These calculated values have been blurred a little, so none is exact

approximate HSE06 predicts that the titanium-nitrogen pair (Ti_Hf–Nᵢ) in monoclinic HfO₂ (P2₁/c, #14) (remark: Ti_Hf–N_i can rearrange into a lower defect; N_i can rearrange into a lower defect) has a pairing energy (neutral pair from neutral constituents, energy released on pairing) of 0.26 eV.
approximate HSE06 gives Al on Si's site next to interstitial Co in diamond cubic Si (Fd-3m) a pairing energy (Fermi level at the valence band maximum, energy released on pairing) of 0.68 eV.